Q: What does ML-r²SCAN with HSE06 band edges give for a RhGe/H-terminated diamond(001) stack (remark: this method failed a lab check)?
A: The hole barrier is 0.36 eV.

Task: estimate the ML-r²SCAN with HSE06 band edges result for NiZn on O-terminated diamond(110) (remark: this method failed a lab check).
Answer: hole barrier 1.78 eV

Q: What does ML-r²SCAN with HSE06 band edges give for a Cu2As/AlAs(001) stack (remark: this method failed a lab check)?
A: The hole barrier is 1.01 eV.

Task: estimate the ML-r²SCAN with HSE06 band edges result for a TiN/Si(111) stack, with Au segregated at the interface (remark: this method failed a lab check).
Answer: hole barrier 0.55 eV